Machine-learning estimates, not calculations

According to surrogate r2SCAN+rVV10, PtIn2(111) on Ti6Ge5(011) has a work of separation per unit area of 2.22 J/m².
At the surrogate r2SCAN+rVV10 level, P-3m1 Ag2F(01-11) on Fm-3m NbN(100) shows a work of separation per unit area of 2.1 J/m².
According to surrogate r2SCAN+rVV10, P42/nmc ZrO2(001) on P63mc CdSe(10-10) has a work of separation per unit area of 0.79 J/m².
According to surrogate r2SCAN+rVV10, Ga2Se3(010) on La2Hf2O7(110) has a work of separation per unit area of 0.78 J/m².
At the surrogate r2SCAN+rVV10 level, Pm-3m BaNbO3(111) on P-3m1 Co2AlSi2(0001) shows a work of separation per unit area of 2.72 J/m².
According to surrogate r2SCAN+rVV10, P4/mmm SrNb4O6(001) on Fm-3m TiC(100) has a work of separation per unit area of 2.57 J/m².
At the surrogate r2SCAN+rVV10 level, Al(110) on hexagonal Si3N4(10-10) (remark: this method failed a lab check: work of separation) shows a work of separation per unit area of 2.81 J/m².
At the surrogate r2SCAN+rVV10 level, Pm-3n Nb3Pt(100) on Fm-3m Ag(111) shows a work of separation per unit area of 2.84 J/m².
At the surrogate r2SCAN+rVV10 level, CuMnAs(001) on GaSb(100) (remark: this method failed a lab check: work of separation) shows a work of separation per unit area of 1.85 J/m².
At the surrogate r2SCAN+rVV10 level, YbPd(110) on MgSb2O6(101) (remark: this method failed a lab check: work of separation) shows a work of separation per unit area of 2.89 J/m².
According to surrogate r2SCAN+rVV10, ZrC(100) on ZrW2(100) has a work of separation per unit area of 3.7 J/m².
At the surrogate r2SCAN+rVV10 level, Mo2N(101) on Sr2Si(100) (remark: this method failed a lab check: work of separation) shows a work of separation per unit area of 2.1 J/m².